Neural-network predictions for possibly hypothetical materials (not first-principles results):

We ran ML-r2SCAN with HSE06 band edges on the interface between V3Rh and β-Ga2O3(100) (remark: this method failed a lab check) and found that its barrier height Φ_Bn is 0.23 eV.

When Nb5Si3 on c-BN(110) is calculated with ML-r2SCAN with HSE06 band edges (remark: this method failed a lab check), the barrier height Φ_Bn is 2.92 eV.

When Ti2Pd3 on β-Ga2O3(100) is calculated with ML-r2SCAN with HSE06 band edges (remark: this method failed a lab check), the barrier height Φ_Bn is 0.24 eV.

When RuGa on F-terminated diamond(111) is calculated with ML-r2SCAN with HSE06 band edges (remark: this method failed a lab check), the barrier height Φ_Bn is 0.93 eV.

We ran ML-r2SCAN with HSE06 band edges on the interface between ZrSi2 and ZnTe(110) (remark: this method failed a lab check) and found that its barrier height Φ_Bn is 1.02 eV.

We ran ML-r2SCAN with HSE06 band edges on the interface between La3Sn7 and In2AsP(001) (remark: this method failed a lab check) and found that its barrier height Φ_Bn is -0.34 eV.

We ran ML-r2SCAN with HSE06 band edges on the interface between Zr3Cu4Si2 and O-terminated diamond(001) (remark: this method failed a lab check) and found that its barrier height Φ_Bn is 3.20 eV.

When the interface between PdSi and AlN(0001) is calculated with ML-r2SCAN with HSE06 band edges (remark: this method failed a lab check), the barrier height Φ_Bn is 2.72 eV.